Estimated by a model fitted to DFT

Within ML-DFT-HSE06, titanium replacing carbon paired with vanadium replacing silicon in 4H-CSi is found to have a binding energy (positive means attraction) for (Ti_C-vanadium_Si) (q = 0) from Ti_C (q = 0) + vanadium_Si (q = 0) of 0.8 eV. One Sn atom in place of a host In atom adjacent to Li at an interstitial site in zinc-blende InP in F-43m was studied in ML-predicted HSE06 (remark: shallow levels aren't counted), where its thermodynamic charge transition level (+2/0) from the valence band equals 1.32 eV. A P atom occupying a C site next to interstitial Li in diamond was studied in ML-HSE06, where its complex binding energy with E_F at the valence band's top equals -1.1 eV. Within estimated r2SCAN, N_As bound to a nearest-neighbour As vacancy carrying total charge -2 in AlAs (zinc-blende) is found to have a migration enthalpy of 2.63 eV. The 1NN complex of Lu substituting for Al with one Mg atom in place of a host Al atom in w-AlN was studied in surrogate HSE06, where its pair binding energy for a Fermi level at the valence band's top equals 0.19 eV. Within ML-HSE06, the Na_Zr-Sc_Zr pair in monoclinic ZrO2 is found to have a binding energy (attraction positive) for Na_Zr(-3) + Sc_Zr(-1) → Na_Zr–Sc_Zr(-4) of -0.46 eV. Interstitially diffusing In in charge state +3 in CaF2 (fluorite-type) was studied in ML-estimated HSE06, where its migration barrier equals 2.3 eV. Within ML-predicted HSE06, the 1NN complex of N substituting for O with a vacant Cu site in cuprite Cu2O (remark: shallow levels aren't counted) is found to have a location of ε(-1/-2) above the valence band edge of 1.85 eV. Within ML-estimated HSE06, the Mo_La-La_i complex in rhombohedral LaAlO3 (remark: shallow levels aren't counted) is found to have a charge transition level (+4/+3) below the conduction band minimum of 2.63 eV. Substitutional Nb on the Hf site directly beside La at a site normally held by Hf in polar orthorhombic HfO2 was studied in ML-HSE06 (remark: shallow levels aren't counted), where its E(-4/-5) − E_VBM equals 5.95 eV. Calcium at a zirconium site paired with a H_i interstitial in Hf0.5Zr0.5O2 in hafnia's polar orthorhombic form, with Hf and Zr in alternate (001) planes was studied in surrogate HSE06, where its binding energy (positive if they attract) (Ca_Zr(-2) + H_i(+1) → Ca_Zr–H_i(-1)) equals 0.58 eV. Within ML-predicted HSE06, a Te_Ge substitution paired with interstitial F in germanium is found to have an energy lowering upon pairing, Te_Ge(+2) + F_i(-1) → Te_Ge–F_i(+1) of 0.79 eV. The Ba_B-Cl_i pair in zinc-blende BAs was studied in ML-estimated HSE06, where its binding energy with the Fermi level at mid-gap equals 1.26 eV. Within estimated HSE06, Re_Zn bound to a nearest-neighbour Zn vacancy in the +1 charge state in ZnTe (zinc-blende) is found to have a migration barrier of 2.01 eV. Within estimated HSE06, a vacancy of O next to interstitial Cl in hexagonal La2O3 is found to have a binding energy of the complex formed via v_O(+1) + Cl_i(-1) → v_O–Cl_i(0) of 0.88 eV. Within estimated HSE06, C substituting for Ga immediately neighbouring F at a site normally held by O in β-Ga2O3 is found to have a E_B (neutral) of 0.89 eV. The first-neighbour pair formed by F on the O sublattice and interstitial C in rutile GeO2 in P42/mnm was studied in estimated HSE06 (remark: shallow levels aren't counted), where its ε(+1/-1) referenced to the valence band edge equals 3.58 eV. Within estimated HSE06, the Si_Hf-Cu_i pair in hafnon, HfSiO4 (remark: shallow levels aren't counted) is found to have a transition level above valence band (+1/0) of 4.25 eV. Within ML-predicted HSE06, Sc at a Ga site beside substitutional N on the O sublattice in InGaZnO4 in P2/m (an ordered alloy) (remark: shallow levels aren't counted) is found to have a +5/+4 level, VBM-referenced of 0.24 eV. Strontium in place of one gallium atom beside carbon substituting for gallium in wurtzite GaN was studied in ML-HSE06, where its defect-pair binding energy for C_Ga(+1) + Sr_Ga(+1) → C_Ga–Sr_Ga(+2) equals 1.38 eV. Within estimated HSE06, one Sc atom in place of a host Zr atom with the Ag-on-Zr substitution as its nearest neighbour in zircon, ZrSiO4 is found to have a binding energy of the complex formed via Ag_Zr(0) + Sc_Zr(0) → Ag_Zr–Sc_Zr(0) of 0.45 eV. Within estimated HSE06, Sb on In's site next to Zn on Ga's site in CuAu-type InGaAs2 (an ordered alloy) is found to have a binding energy (Fermi level at mid-gap) of 0.52 eV. Within ML-predicted HSE06, O on the Ti sublattice paired with Mo occupying one Ti site at nearest-neighbour distance in rutile TiO2 (remark: shallow levels aren't counted) is found to have a transition level above valence band (+1/0) of 2.43 eV. The Se_N-H_i complex in β-Si3N4 was studied in ML-estimated HSE06, where its complex binding energy, Se_N(-1) + H_i(-1) → Se_N–H_i(-2) equals -0.17 eV. The 0 state of Se atom at an interstitial site in orthorhombic Si2N2O was studied in ML-estimated r2SCAN, where its hopping barrier for long-range diffusion equals 0.77 eV. The Al_B-Mo_B pair in hexagonal BN was studied in ML-estimated HSE06 (remark: shallow levels aren't counted), where its thermodynamic -1/-2 level above the valence band equals 5.26 eV. O_Ni bound to a nearest-neighbour Ni vacancy in Ni (fcc) was studied in surrogate r2SCAN, where its migration barrier equals 0.94 eV. One Li atom in an interstitial position next to an extra Cl atom between lattice sites in diamond cubic Si in Fd-3m was studied in ML-HSE06, where its charge-conserving binding energy for Cl_i(0) + Li_i(+1) + e⁻ → Cl_i–Li_i(0) equals 0.68 eV. Within ML-predicted r2SCAN, Br migration by the interstitial mechanism in SiGe in F-43m (ordered zinc-blende, charge +3) is found to have a hopping barrier for long-range diffusion of 1.87 eV. Within ML-predicted HSE06, a complex of a Cd_W substitution and substitutional Mo on the W sublattice in 2H-WSe2 in P63/mmc (remark: shallow levels aren't counted) is found to have a thermodynamic -1/-2 level above the valence band of 0.76 eV. Within estimated HSE06, a defect pair of a vanadium interstitial and a Se dopant on an As site in As1 Ga1 (remark: shallow levels aren't counted) is found to have a (+2/+1) CTL above the VBM of 0.78 eV. Within ML-estimated r2SCAN, Ni migration by the vacancy mechanism in ZnS in F-43m (zinc-blende, on Zn's site, paired with a vacancy of Zn, charge -1) is found to have a kinetic barrier to long-range diffusion of 1.27 eV.